A machine-learned model estimated all of the following values to approximate the stated functional; they are not calculations or measurements. Some random noise has been added.

Applied to Si_O-Nb_i in alpha-aluminum(III) oxide (R-3c), ML-estimated HSE gives the pair binding energy (neutral pair from neutral constituents, > 0 is attractive) as 5.57 eV.
The ML-estimated r²SCAN data give the relaxed film-substrate work of separation for the Pd(111)/Ta₂C(011̄2) interface after the addition of an amount of F equivalent to 3/4 ML (remark: not checked against measurements) as about 0.0 J m⁻².
ML-estimated r²SCAN puts the relaxed separation energy per unit area for Cu(111) on La₂SiO₅(100) with C at an areal density of 7.6 nm^-2 between them (remark: not checked against measurements) at about 0.1 J m⁻².
Turning to Br on Ge's site next to interstitial Al in zinc-blende SiGe (F-43m, an ordered alloy), the ML-estimated HSE E_bind for neutral pair from neutral constituents (positive means attraction) amounts to 3.13 eV.
For substitutional Mg at the interface of Ge(110) with an overlayer of Mo₃Ge (remark: an idealized interface), the ML-estimated r²SCAN segregation energy per dopant atom is about -1.7 eV.
Q: What is the ML-estimated r²SCAN impurity-modified work of separation for an interface holding an amount of N equivalent to 0.15 ML between Ag(111) and Ca-ended CaSnO₃(010) (remark: not checked against measurements)? A: 0.71 J m⁻².
Density functional theory with ML-estimated r²SCAN puts the relaxed interfacial work of separation for Rh(001) on polar orthorhombic hafnia-structured HfO₂(100) with S at a dose of 8.9e14 cm^-2 where the two meet (remark: not checked against measurements) at about 0.0 J m⁻².
